Cr1 K4 O4 (space group P-1), (10-1) slab; ML-RPBE; S adsorption energy (RPBE): -1.26 eV
Al17 N3 O21 (space group P1), C at the N position (C(N)); ML-hybrid DFT (HSE06) (remark: further charges may be stable); trap level E_t − E_v (0/−): 2.91 eV
Bi2 La3 Te1 (space group Immm); ML-r²SCAN+rVV10; elastic shear modulus: 31.0 GPa
Cs8 In3 Pb4 Rb2 Sn4 (space group P-1); ML-DFT (r2SCAN); elastic shear modulus: 4.90 GPa
Au11 Ba2 Si3 (space group Pmm2); ML-DFT (r2SCAN); predicted E_gap: 0.00 eV
Cl2 Mg1 O4 (space group P21/c); ML-r²SCAN+U; compression modulus: 35.4 GPa
Ca1 O12 Rh2 Se4 (space group P2/m); ML-DFT (r2SCAN) (remark: without LO-TO splitting); ω_max(Γ): 831 cm⁻¹
MgIn2SnN4 (space group I-4), (121) surface; ML-DFT (r2SCAN); ionization potential (IP): 5.01 eV